Approximate values: calculated results with some random noise added.

For Pb in place of Ge or Si at the interface of Ge on Si0.25Ge0.75(001) (1.59×10¹⁴ per cm²) (remark: the alloy is an ordered stand-in), the dopant energy in bulk Ge relative to bulk Si0.25Ge0.75 expected from approximate hybrid DFT (HSE06) is -0.08 eV.
For sulfur occupying the arsenic site at the boundary between the In0.5Al0.5As layer and the underlying In0.5Ga0.5As(001) (1.44 × 10¹⁴ atoms per square centimeter), the site-energy difference ΔE (In0.5Al0.5As interior − In0.5Ga0.5As interior) at the approximate DFT (r2SCAN) level of theory is about 0.06 eV.
With the approximate DFT (r2SCAN) functional, the site-energy difference ΔE (In0.5Al0.5As interior − In0.5Ga0.5As interior) for tellurium occupying the arsenic site at the boundary between the In0.5Al0.5As layer and the underlying In0.5Ga0.5As(001) (1.44 × 10¹⁴ atoms per square centimeter) works out to 0.38 eV.
If you need the site-energy difference ΔE (In0.5Ga0.5P interior − GaAs interior) for a substitutional N impurity (As or P site) at the In0.5Ga0.5P/GaAs(001) interface (1.56 × 10¹⁴ atoms per square centimeter), approximate hybrid DFT (HSE06) gives -0.19 eV.
We consider Pb_Ge or Pb_Si at the Si0.5Ge0.5/Si(110) interface (1.19 × 10¹⁴ atoms per square centimeter) (remark: the alloy is an ordered stand-in), for which the approximate hybrid DFT (HSE06) partitioning energy (bulk Si0.5Ge0.5 minus bulk Si) is about -0.09 eV.
Question: For interstitial Cu at the Ge/Si(001) interface (1.69 × 10¹⁴ atoms per square centimeter) (remark: another sort of site lies lower), what is the partitioning energy (bulk Ge minus bulk Si) in approximate DFT (r2SCAN)? Answer: 0.50 eV.
Within the approximate hybrid DFT (HSE06) approximation, the partitioning energy (bulk Si0.5Ge0.5 minus bulk Ge) for aluminum replacing germanium or silicon at the interface of Si0.5Ge0.5 grown on (001)-oriented germanium (1.55 × 10¹⁴ atoms per square centimeter) (remark: the alloy is an ordered stand-in) takes the value about 0.28 eV.
With approximate DFT (r2SCAN), the dopant energy in bulk Si relative to bulk Si0.75Ge0.25 for interstitial Na at the Si/Si0.75Ge0.25(001) interface (1.66 × 10¹⁴ atoms per square centimeter) (remark: the alloy is an ordered stand-in) is 0.1 eV.
If approximate hybrid DFT (HSE06) is used for substitutional Sc on the Al, Ga or In site at the In0.5Al0.5As/In0.5Ga0.5As(001) heterointerface (1.44 × 10¹⁴ atoms per square centimeter), the resulting site-energy difference ΔE (In0.5Al0.5As interior − In0.5Ga0.5As interior) is about 0.04 eV.
For the site-energy difference ΔE (Al0.25Ga0.75N interior − GaN interior) of sulfur occupying the nitrogen site at the boundary between the Al0.25Ga0.75N layer and the underlying GaN(0001) (2.85 × 10¹⁴ atoms per square centimeter), approximate hybrid DFT (HSE06) yields 0.1 eV.
Approximate DFT (r2SCAN) puts the partitioning energy (bulk Si0.75Ge0.25 minus bulk Si) for the Li interstitial at the interface between Si0.75Ge0.25 and the Si(110) substrate (1.19 × 10¹⁴ atoms per square centimeter) (remark: the alloy is an ordered stand-in) at about -0.14 eV.
Estimated site-energy difference ΔE (In0.25Ga0.75As interior − GaAs interior) for a substitutional Be impurity (Ga or In site) at the In0.25Ga0.75As/GaAs(001) interface (1.56 × 10¹⁴ atoms per square centimeter) (approximate DFT (r2SCAN)): -0.1 eV.
